# Properties predicted by machine learning for possibly hypothetical materials (not first-principles results)

When Ir<sub>6</sub>ZnGe<sub>4</sub> (space group P-6m2) is calculated with ML-r2SCAN, the formation energy is -0.2 eV per atom.

When MgGeW<sub>2</sub>O<sub>9</sub> (space group C2/c) is calculated with ML-vdW-DF3-opt2, the formation energy is -2.2 eV per atom.